- Li3Mg2O6Sb (space group P-62m, no. 189): ML-DFT (r2SCAN) static k value 14.0
- GeLi2Se4Zn (space group C2/m, no. 12): ML-hybrid DFT (HSE06) static k value 8.5
- O6SnW2 (space group P21, no. 4): ML-DFT (r2SCAN) static k value 35.5
- Cs2Co(H2P2Cl7)2·2H2O (space group P-1, no. 2): ML-r2SCAN+U and HSE06 static k value 4.90
- LaO6SbZr (space group P312, no. 149): ML-PBE0 static k value 17.5
- CoLaO5Sr2 (space group C2, no. 5): ML-DFT (r2SCAN) static k value 24.6
- K2ZnMo2O8 (space group P21/m): ML-DFT (r2SCAN) static k value 7.4
- K3Rb3Al2O6 (space group C2/m): ML-DFT (r2SCAN) static k value 9.3
- La(H2PO2)3 (space group P-1): ML-DFT (r2SCAN) static k value 5.99
- Ba2Sr3EuMn3Te9 (space group P21): ML-r2SCAN+rVV10 and HSE06 static k value 11.7
- CaTiBeIn2Sn2O11 (space group P-1): ML-DFT (r2SCAN) static k value 19.0
- Al3B4O24Sc9 (space group I41cd, no. 110): ML-DFT (r2SCAN) static k value 14.6
- BiCrCu5O9Zn (space group P-1, no. 2): ML-r2SCAN+U and HSE06 static k value 13.5
- MnFeIn2O6 (space group Pc): ML-r2SCAN+D4 static k value 20.7
- O5PV (space group Cmcm, no. 63): ML-r2SCAN and HSE06 static k value 12.8
- Br4CsTl (space group P212121, no. 19): ML-r2SCAN and r2SCAN+rVV10 static k value 7.0
- AlCs2F6In (space group Fm-3m, no. 225): ML-DFT (r2SCAN) static k value 14.8
- YI2 (space group C2/m): ML-r2SCAN+U+rVV10 and HSE06 static k value 8.6
- TbMn2Cu4AgTe6 (space group P3m1): ML-r2SCANh static k value 13.7
- SnRuSbO6 (space group P42nm): ML-hybrid DFT (HSE06) static k value 11.5
- Ra2PuUO7 (space group P-1): ML-r2SCAN+U and HSE06 static k value 18.7
- Al3In4Mg4O32ScZn16 (space group P2/m, no. 10): ML-DFT (r2SCAN) static k value 10.6
- CaHfGe2O7 (space group C2): ML-DFT (r2SCAN) static k value 13.9
- Hf2GaNi4O8 (space group Pmmn): ML-r2SCAN+U static k value 16.2